Surrogate-model predictions.

trigonal La3GeTe2 (space group P-3m1, No. 164) / ML-r²SCAN / G 31.6 GPa
orthorhombic Ir5Sc (space group Cmmm, No. 65) / ML-r²SCAN / G 164 GPa
trigonal Zn8NbHf3 (space group P3m1, No. 156) / ML-r²SCAN / G 79 GPa
orthorhombic Sn2Nb4C (space group Pbam, No. 55) / ML-GGA-PBEsol / G 78 GPa
tetragonal Cu3Ba (space group P4bm, No. 100) / ML-r²SCAN / G 19.0 GPa
Nb7Cu6C8 (space group C2/m) / ML-r²SCAN / G 113 GPa
Sc4P2S3 (space group P-3m1) / ML-r2SCAN+rVV10 / G 30.7 GPa
tetragonal WN (space group I4/mmm, No. 139) / ML-r²SCAN / G 218 GPa